Sr2MgCrP4 [#59] | ML-r2SCAN (remark: without LO-TO splitting) | maximum zone-center phonon frequency (no LO-TO splitting) 430 1/cm
Nb4WGe5Sb5 [#129], (001)-oriented surface | ML-r2SCAN | vacuum work function 4.9 eV
Hf2TiInB4 [#187], (11-21)-oriented surface | an ML model of the study of adsorption in HSE06 (starting from r2SCAN's structures) | ΔE_O* (HSE06) -2.6 eV
CdTiO [#129] | ML-TASK | predicted E_gap 0.0 eV
Sr3Ga9NiPd [#71] | ML-r2SCAN | ΔHf -0.5 eV/atom
Nd3PbIn2 [P6122] | ML-r2SCAN | bulk elastic modulus 55 GPa
SrCaMg2In2 [#164] | ML-r2SCAN | bulk elastic modulus 34 GPa
a-Sb14As7Cu4Se75 | ML-r2SCAN with HSE06's shift (remark: a learned potential made the glass; this method failed a lab check) | predicted optical gap E_opt from Tauc extrapolation 1.2 eV
a-W64Cu19Si17 | ML-r2SCAN (remark: a learned potential made the glass) | volumetric mass density 15.3 g/cc
K3AlP2 [#2] | ML-r2SCAN | predicted E_gap 1.2 eV
Ru3Si on amorphous HfO2 | ML-r2SCAN (remark: a learned potential made the glass; this method failed a lab check) | effective workfunction Φ_eff 4.3 eV
LiY7Cu15TaO32 [#1], (010)-oriented surface, from the bulk band edges | ML-HSE06 | VBM depth below vacuum 6.3 eV